Every entry in this file is a machine-learned estimate of what the listed functional would return, not a calculated or measured result. Some random noise has been added.

[ML-predicted HSE06] The Eb for neutral pair from neutral constituents (energy released on pairing) for P_{Si}–N_{i} in zircon-type hafnium silicate is about 4.3 eV.
The ML-predicted HSE06 number for the stepwise interstitial binding energy of an extra silver atom between lattice sites added to a monovacancy with four Zn substituted in its first shell in Si-I (remark: all defects neutral) is 3.05 eV.
The entry for the Sc-Pt pair (Sc_Si–Pt_i) in Si records the ML-predicted HSE06 pair binding energy (energy cost of separating the pair) for neutral pair from neutral constituents as about 3.2 eV.
Applied to an overlayer of Cu(111) on corundum-structured In$_2$O$_3$(0001) with 10.2 silicon atoms per square nanometre at the buried interface (remark: this method failed a lab check: a work of adhesion's change between two substrates), ML-predicted r²SCAN+rVV10 gives the work of separation after relaxation as 2.2 J/m^2.
ML-predicted r²SCAN predicts the interfacial dopant segregation energy for an interstitial tantalum atom where CrGe (FeSi type) meets Si(111) (remark: an idealized interface) to be about -1.47 eV.
Going by ML-predicted HSE06, the Eb (neutral pair from neutral constituents, positive means attraction) for the Sc_i–Au_Ge center in zinc-blende SiGe (alloy in an ordered configuration) should be 2.21 eV.
At the ML-predicted HSE06 level, the binding energy (positive if they attract) (between neutral defects) for the iron–nickel complex (Fe_Ge–Ni_Si) in zinc-blende Si₀.₅Ge₀.₅ (modeled as an ordered alloy) is 0.14 eV.
For the Pd(001)/polar orthorhombic hafnia-structured ZrO$_2$(110) boundary decorated with 0.88 ML of carbon (remark: this method failed a lab check: a work of adhesion's change between two substrates), the relaxed work of separation at the ML-predicted r²SCAN+rVV10 level of theory is about 1.2 J/m^2.
Method: ML-predicted HSE06; property: association energy for neutral defects (energy released on pairing); structure: an In-for-Si substitution neighboring a Zr-for-Si substitution (In$_{Si}$–Zr$_{Si}$) in zinc-blende SiGe (alloy in an ordered configuration); value: 0.2 eV.
Result for the Er$_5$Si$_3$/Si(111) interface with one hafnium atom in an interstitial position (remark: an idealized interface), ML-predicted r²SCAN level, segregation energy per atom (most stable interface position minus a position inside the semiconductor): -2.1 eV.
Evaluating the E_bind (neutral pair from neutral constituents, > 0 is attractive) for the Cuᵢ–Mo_Al center in zinc-blende aluminum arsenide with ML-predicted HSE06 gives 0.6 eV.
With exchange and correlation described by ML-predicted r²SCAN+rVV10, the work of separation (relaxed, with the impurity staying on whichever surface gives the lower energy) for a layer of Mo(110) on a substrate of tetragonal zirconia-structured ZrO$_2$(001) with an amount of oxygen equivalent to 3/4 ML sandwiched between them (remark: this method failed a lab check: a work of adhesion's change between two substrates) is 0.9 J/m^2.
ML-predicted HSE06 predicts the association energy (energy released on pairing) for neutral pair from neutral constituents for Sr on Ge's site next to interstitial Sc in zinc-blende SiGe (F-43m, an ordered alloy) to be 2.6 eV.
Checked the ML-predicted HSE06 E_bind (neutral defects, isolated defects minus complex) for the tungsten–boron complex (W_Ge–B_i) in Ge and got 2.4 eV.
Turning to C on Zr's site next to interstitial Ag in monoclinic ZrO2 (P21/c), the ML-predicted HSE06 Eb (positive means attraction) for neutral pair from neutral constituents amounts to about 1.7 eV.
The ML-predicted r²SCAN segregation energy per atom (most stable interface position minus a position inside the semiconductor) for the CuSe$_2$/Ge(111) heterointerface hosting one beryllium atom in place of a host Ge atom (remark: an idealized interface) is -0.58 eV.
